Sr3WO6 in P21/c / ML-r²SCANh / high-frequency dielectric constant: 3.8
Fe2CrSrF11 in P2_13, No. 198 / ML-r²SCAN+U / effective mass of holes: 30 m₀